Estimated by a model fitted to DFT

compound; symmetry; case; functional; remark; result
diamond (carbon); -; Ga_C-Va_C; surrogate DFT-HSE06; shallow levels aren't counted; (-/0) level relative to the valence band maximum 1.46 eV
ceria (CeO2); Fm-3m, No. 225; Hf_Ce-Cl_i; ML-estimated DFT-HSE06; -; pairing energy for (Hf_Ce–Cl_i)[0] from Hf_Ce[0] + Cl_i[0] (positive means attraction) 0.62 eV